Estimates, from a fitted model

compound | ML-estimated bandgap [electron volts]
Ru0.8Co0.2O2: 0.41
Ga₃Se₂.₅Te₀.₅: 1.90
LaLiSe₂ [R-3m]: 2.63
Sn₂Cd₂Sr₆SeS₁₁: 2.61
HgZrN2: 1.94
CaTiSe₃: 0.34
Yb2O2Se0.9S0.1: 2.54
Al₀.₉₄Ga₀.₀₆As₀.₅₅₆Sb₀.₄₄₄: 1.62
Ge0.44Sn0.56O2: 3.95
ZnPrNO: 2.47
Ga1.3Cu0.7S2.5: 2.00
PtGaBa₂S₅ [Cmc2₁]: 1.94
SnZnCs₂Cl₆: 3.75
SbBrO: 2.99
Rb₂SeCl₄I₂ [Fm-3m]: 1.91
CuSm₂S₄: 1.78
Pr₁.₉Nd₀.₁O₃: 4.21
Be₀.₉₉Cu₀.₀₁P₂O₆: 6.26
RbLiCo₀.₀₃Te₀.₉₇: 2.52
NaEuO₄P: 3.12
Er2W5O13: 1.01
Ag₃YS₃: 1.80
Ba₃Bi₂Se₆: 0.94
Ga₂MgBa₂O₆: 4.80